A fitted model's guesses for possibly hypothetical materials

compound	symmetry	system	functional	remark	result
tetragonal Ni₃NbTc₄	I4/mmm	(100)-oriented surface	ML-r²SCAN	-	γ_surf 2.52 J m⁻²
crystalline VC/a-HfO₂ stack	-	-	ML-r²SCAN	a learned potential made the glass; this method failed a lab check	eWF 4.51 eV
1L-antimonene on a PtTe electrode	-	-	ML-r²SCAN+rVV10	-	work of separation without relaxation 0.39 J m⁻²
cubic In₇GaP₈	F4̄3m	antisite phosphorus on the gallium sublattice (P_{Ga})	ML-r²SCAN+rVV10 with HSE06 band edges	further charges may be stable	E(+1/0) - E_VBM 0.89 eV